Machine-learning estimates, not calculations

At the estimated HSE06 level, the Mo_Ga-Cu_i complex in β-Ga2O3 shows a binding energy with pair and constituents neutral of 0.29 eV.
At the estimated HSE06 level, the V_C defect in the first coordination shell of the Mn interstitial in 4H-SiC (remark: shallow levels aren't counted) shows a ε(+1/0) − E_V of 1.82 eV.
At the estimated HSE06 level, the Mg_Sn-H_i complex in rutile SnO2 shows a binding energy with pair and constituents neutral of 2.97 eV.
At the ML-predicted HSE06 level, Au on C's site next to Mg on C's site in diamond (C) shows a binding energy (positive if they attract) (Au_C(0) + Mg_C(+1) → Au_C–Mg_C(+1)) of 6.33 eV.
At the surrogate HSE06 level, a nearest-neighbor pair of a Mn_i interstitial and an extra, interstitial copper atom in silicon (remark: shallow levels aren't counted) shows a +2/+1 thermodynamic level (from VBM) of 0.52 eV.
At the ML-predicted HSE06 level, the C_i-Mn_i pair in cuprite Cu2O shows a Fermi-level-dependent binding energy at the valence band's top of 0.01 eV.
According to ML-HSE06, Si on N's site next to interstitial Fe in beta-Si3N4 (remark: shallow levels aren't counted) has a transition level for +2/+1 relative to the VBM of 2.16 eV.
At the surrogate HSE06 level, Fe occupying one Al site immediately neighbouring P substituting for O in α-Al2O3 (remark: shallow levels aren't counted) shows a +2/+1 level relative to the VBM of 2.23 eV.
At the estimated HSE06 level, Li on Zr's site next to interstitial Mn in Hf0.5Zr0.5O2 in hafnia's polar orthorhombic form, with Hf and Zr in alternate (001) planes shows a binding energy of the complex formed via Li_Zr(-1) + Mn_i(+3) → Li_Zr–Mn_i(+2) of 3.8 eV.
According to surrogate HSE06, the Te_O-H_i pair in HfO2 (space group Pca21) (remark: shallow levels aren't counted) has a transition level below conduction band (+7/+5) of 5.48 eV.
According to ML-HSE06, Hf substituting for Zr directly beside the Sn-on-Zr substitution in monoclinic ZrO2 (space group P21/c) (remark: shallow levels aren't counted) has an energy of the 0/-2 transition above the valence band top of 4.18 eV.
At the surrogate HSE06 level, Cd substituting for Al as a nearest neighbour of Ga on the Al sublattice in wurtzite AlN shows a binding energy (positive if they attract) (Cd_Al(-1) + Ga_Al(0) → Cd_Al–Ga_Al(-1)) of -0.02 eV.
According to ML-HSE06, the nearest-neighbour pair of Ta occupying one In site and N on the O sublattice in crystalline InGaZnO4, with Ga and Zn ordered in rows has an energy released by the reaction N_O(0) + Ta_In(+2) → N_O–Ta_In(+2) of -0.17 eV.
According to ML-predicted HSE06, the C_La-V_La complex in hexagonal La2O3 (space group P-3m1) has a binding energy (positive if they attract) (C_La(+1) + v_La(-1) → C_La–v_La(0)) of 0.82 eV.
At the ML-predicted hybrid DFT (HSE06) level, a complex of the K interstitial and the vanadium interstitial in zinc blende SiGe (an ordered alloy) shows a binding energy E_b (> 0 is attractive) for neutral pair from neutral constituents of 0.44 eV.
According to ML-estimated HSE06, Cd on W's site next to P on S's site in 2H-WS2 has a binding energy (Fermi level at mid-gap) of 0.06 eV.
According to ML-predicted HSE06, the Cl_N-Nb_B pair in hexagonal BN has a stabilization energy of the pair in Cl_N(+1) + Nb_B(0) → Cl_N–Nb_B(+1) of 2.63 eV.
According to ML-r2SCAN, Sb(i) in the +1 charge state in zinc-blende AlAs has an activation energy for migration of 0.97 eV.
According to surrogate HSE06, a Sn atom occupying a Ga site beside F replacing an As atom in cubic GaAs (remark: shallow levels aren't counted) has a +3/+1 ionization level above the VBM of 0.05 eV.
According to ML-HSE06, S_O with a neighbouring V_O carrying total charge 0 in wurtzite BeO has a migration energy of 5.71 eV.
At the ML-HSE06 level, beryllium substituting for silicon next to a carbon atom at an interstitial site in orthorhombic Si2N2O shows a binding energy with the Fermi level at the valence band's top of 3.03 eV.
At the estimated HSE06 level, a complex of a tin atom occupying a gallium site and interstitial chlorine in wurtzite GaN (remark: shallow levels aren't counted) shows a position of the +2/+1 level above the VBM of 1.81 eV.
According to ML-predicted HSE06, S on the Ge sublattice as a nearest neighbour of the Ag_Ge substitutional defect in germanium has a binding energy of the pair in charge state -1 of 1.7 eV.
According to estimated HSE06, a single Si interstitial as a nearest neighbour of substitutional Mg on the Si site in alpha-quartz SiO2 (space group P3221) has a complex binding energy for total charge 0 of 4.65 eV.
At the estimated HSE06 level, a nearest-neighbor pair of substitutional Cl on the O sublattice and a B_Si substitution in hafnon (HfSiO4) (remark: shallow levels aren't counted) shows a E(+1/0) − E_VBM of 0.96 eV.